- TaPt3 on BeTe(001): ML-r²SCAN interfacial energy 1.21 J/m²
- Si(111)/ScB2 interface: ML-r²SCAN interfacial energy 1.23 J/m²
- Ga2AsP(110)/VNi2Ga interface: ML-r²SCAN interfacial energy 0.76 J/m²
- AlGaSb2(001)/MgPd interface: ML-r²SCAN interfacial energy 0.37 J/m²